niobium arsenide Nb5As6 [P63/mmc], (0001) surface plane
functional: ML-DFT-r2SCAN
work function: 5.24 eV

Mo3Ni–Al2O3 interface
functional: ML-DFT-r2SCAN
remark: a learned potential made the glass
unrelaxed work of separation: 2.10 J/m²